# A fitted model's guesses for known or invented materials

tetragonal V3Ti2Ge (space group I4/mmm) by ML-r2SCAN meta-GGA -> real part of the relative permittivity at 633 nm 3
Ti3VSe8 (space group R-3m) by ML-r²SCAN+rVV10 -> real part of the relative permittivity at 633 nm 4
tetragonal In2ErGe2 (space group I4/mmm) by ML-r2SCAN meta-GGA -> real part of the relative permittivity at 633 nm -7
Ba4Cu3Be (space group Pmm2) by ML-r2SCAN meta-GGA -> real part of the relative permittivity at 633 nm -6
monoclinic Y13Ge2Bi2As6 (space group P2/m) by ML-r2SCAN meta-GGA -> real part of the relative permittivity at 633 nm 8
orthorhombic Ge6P3Se2S (space group Pmmm) by ML-r2SCAN meta-GGA -> real part of the relative permittivity at 633 nm 9
MgTi4Nb3Rh24 (space group P-4m2) by ML-r2SCAN meta-GGA -> real part of the relative permittivity at 633 nm 0
rhombohedral Y2PAs (space group R-3m) by ML-r²SCAN+rVV10 -> real part of the relative permittivity at 633 nm 9
AuHf2Cs3 (space group C2/m) by ML-r2SCAN meta-GGA -> real part of the relative permittivity at 633 nm 2
orthorhombic MgCo12Ge3P8Pd4 (space group Cmmm) by ML-r2SCAN meta-GGA -> real part of the relative permittivity at 633 nm 3
hexagonal NiTh (space group P63/mmc) by ML-r2SCAN meta-GGA -> real part of the relative permittivity at 633 nm -9
tetragonal ZnCu3Sr2As4 (space group P-4m2) by ML-r2SCAN meta-GGA -> real part of the relative permittivity at 633 nm 9